All results below come from a machine-learned surrogate that estimates what the named method would give; none is a calculation or measurement. Some random noise has been added.

Question: For the Se-on-Si substitution at the interface of TiSi on SiGe(001) (remark: an idealized interface), what is the segregation energy (dopant energy at the best interface site minus that inside the semiconductor) in ML-estimated r2SCAN? Answer: -2.2 eV.
Our ML-estimated r2SCAN estimate of the segregation energy (final minus initial energy as the dopant leaves the semiconductor interior for the best interface site) for the Pt interstitial at the SiGe(110) face beneath a layer of ErZn12 (relaxed from COD 1524775) (remark: an idealized interface) is about -2.9 eV.
With ML-estimated r2SCAN, the segregation energy (energy change on moving the dopant from inside the semiconductor to its most stable interface site) for an interface between BaGe6 (relaxed from COD 4341768) and Si(001) containing interstitial Ni (remark: an idealized interface) is -1.40 eV.
If you need the minimum segregation energy (interface minus semiconductor interior, at the most favourable site) for one F atom in an interstitial position at the interface of Si(111) with an overlayer of TiCu2Al (remark: an idealized interface), ML-estimated r2SCAN gives -1.04 eV.
According to ML-estimated r2SCAN, the minimum segregation energy (interface minus semiconductor interior, at the most favourable site) for an extra Nb atom between lattice sites placed at the Y2Au-on-Ge(001) interface (remark: an idealized interface) equals -1.8 eV.
Our ML-estimated r2SCAN estimate of the segregation energy for the W_i defect at the Ge(110) face beneath a layer of TaSi2 (remark: an idealized interface) is -3.9 eV.
Our ML-estimated r2SCAN estimate of the segregation energy per atom (most stable interface position minus a position inside the semiconductor) for one Sc atom in an interstitial position at the boundary between Si(001) and a film of ZrOs (remark: an idealized interface) is about -2.8 eV.
The entry for one C atom in an interstitial position at the buried interface of Au2Ga-covered Si(110) (remark: an idealized interface) records the ML-estimated r2SCAN minimum segregation energy (interface minus semiconductor interior, at the most favourable site) as -1.20 eV.
In ML-estimated r2SCAN, the interface segregation energy (referenced to the dopant inside the semiconductor, negative if the best interface site attracts it) associated with interstitial Li placed at the RhGa-on-Si(001) interface (remark: an idealized interface) is about -0.5 eV.
In this work, the solute segregation energy (energy with the dopant at its preferred interface site less that with it in the semiconductor) for Pt at an interstitial site at an interface site in the Gd5Si3/Si(111) stack (remark: an idealized interface) at the ML-estimated r2SCAN level is -3.33 eV.
The predicted solute segregation energy (energy with the dopant at its preferred interface site less that with it in the semiconductor) for an interstitial Al atom placed at the CoSi-on-SiGe(110) interface (remark: an idealized interface), using ML-estimated r2SCAN, is about -2.74 eV.
Note on Ga on the Si sublattice where amorphous Ti0.8B0.2O1.63N0.18 meets SiGe(001) (remark: an idealized interface; a learned potential made the glass): best-site segregation energy with ML-estimated r2SCAN is -0.17 eV.
What does ML-estimated r2SCAN give for the interfacial segregation energy (energy at the preferred interface site, taking the semiconductor interior as zero) of N substituting for Si placed at the Cr3Si-on-Si(110) interface (remark: an idealized interface)? about -2.8 eV.
At the ML-estimated r2SCAN level, the segregation energy per dopant atom for substitutional In on the Si site at the interface of SiGe(001) with an overlayer of FeB4 (remark: an idealized interface) is about -1.45 eV.
The short answer is that the ML-estimated r2SCAN best-site segregation energy (interface minus semiconductor interior) for an extra Pt atom between lattice sites sitting between the ScSi (CrB type) film and the Si(111) surface (remark: an idealized interface) is -1.8 eV.
Applied to an extra Zr atom between lattice sites at the buried interface of amorphous Al0.7Ca0.3O1.35-covered SiGe3(001) (remark: an idealized interface; a learned potential made the glass), ML-estimated r2SCAN gives the interfacial segregation energy (energy at the preferred interface site, taking the semiconductor interior as zero) as -5.58 eV.
